None of the values below was calculated or measured; each is a machine-learned estimate of what the named method would yield. Some random noise has been added.

The ML-predicted r2SCAN+rVV10 data give the impurity-modified work of separation for Sn(100) deposited over an amount of C equivalent to 1/2 ML on W2C(111) (ζ-Fe2N structure) (remark: this method has passed no lab check, and failed one on pairs that react) as 1.7 J/m².
If ML-predicted HSE06 is used for germanium with Mn occupying one Ge site sitting right next to interstitial Ta, the resulting neutral binding energy (referenced to the two isolated neutral defects, positive if pairing is favoured) is 2.19 eV.
According to ML-predicted r2SCAN+rVV10, the interfacial work of separation (both surfaces relaxed, impurity retained by the one that binds it more strongly) for the K(110)/Ti-ended Ti2AlN(0001) (211 MAX structure) junction incorporating 2.6 atoms/nm² of B (remark: this method has passed no lab check, and failed one on pairs that react) equals 1.36 J/m².
The separation energy per unit area (after relaxation, impurity kept on the side that minimizes the energy) obtained with ML-predicted r2SCAN for the NiAl(110)/anti-CdI2-type Ta2C(01-12) interface with P at an areal density of 4.4 nm^-2 (remark: not checked against measurements) is 1.8 J/m2.
For reference, the ML-predicted r2SCAN relaxed adhesion energy (work per area to split the interface, minimized over which surface keeps the impurity) for an overlayer of Mo(110) on Sr-ended orthorhombic perovskite-type SrHfO3(010) with O at 12.0 atoms per nm² at the buried interface (remark: not checked against measurements) is about 0.5 J/m2.
Applied to a single Hf interstitial attached to a vacancy with two In on neighbouring lattice sites in Si (remark: all defects neutral), ML-predicted HSE06 gives the binding energy of the added interstitial as 2.3 eV.
Evaluating the binding energy for a single Se atom replacing As directly beside Na at an interstitial site in zinc-blende BAs (remark: all defects neutral) with ML-predicted HSE06 gives 0.6 eV.
In the case of Tl(0001) in contact with rock salt-type ZrC(001) across an interface containing Al impurities at 4.9e14 cm⁻² (remark: not checked against measurements), the relaxed work of adhesion from ML-predicted r2SCAN is 1.0 J/m2.
According to ML-predicted r2SCAN, the relaxed separation work (lower of the values for leaving the impurity on the film or on the substrate) for TiN(001) on rutile-type TiO2(100) with 7.4 B atoms per square nanometre where the two meet (remark: not checked against measurements) equals 0.98 J/m2.
System: one Ti atom in an interstitial position added to a cluster of three N substituted next to a vacancy in germanium; functional: ML-predicted HSE06; capture energy (drop in energy on adding one neutral interstitial to the neutral cluster): about 4.0 eV.
For the W(110)/YF3(001) (β-YF3 structure) boundary decorated with Mn at 9.2 atoms per nm² (remark: not checked against measurements), the ML-predicted r2SCAN work of separation (relaxed, with the impurity staying on whichever surface gives the lower energy) is 0.75 J/m².
The ML-predicted HSE06 result for the pairing energy (isolated neutral defects minus neutral pair, positive if bound) of an interstitial O atom immediately neighbouring interstitial Ta in Si3N4 (P63/m) is 6.12 eV.
For the Cr(110)-on-rock salt-type MgO(110) interface carrying 13.4 atoms of B per square nanometre (remark: this method failed a lab check: a work of adhesion's change between two substrates), the interfacial work of separation (both surfaces relaxed, impurity retained by the one that binds it more strongly) expected from ML-predicted r2SCAN+rVV10 is 2.33 J/m².
With exchange and correlation described by ML-predicted r2SCAN, the solute segregation energy (energy with the dopant at its preferred interface site less that with it in the semiconductor) for Sn occupying one Si site at the interface of Au on Si(110) (remark: an idealized interface) is -0.8 eV.
ML-predicted HSE06 | monolayer MoS2 containing an added W atom on top of the layer and Be on the Mo sublattice as nearest neighbours | neutral-pair binding energy | 4.9 eV
System: the Sn-on-Ge substitution at the buried interface of PdGe-covered Ge(111) (remark: an idealized interface); functional: ML-predicted r2SCAN; dopant segregation energy (best interface site relative to the semiconductor interior, negative if the interface is preferred): -0.9 eV.
If ML-predicted r2SCAN is used for the Sb_Ge substitutional defect at the boundary between Ge(110) and a film of RhSi (remark: an idealized interface), the resulting segregation energy per atom (most stable interface position minus a position inside the semiconductor) is -1.2 eV.
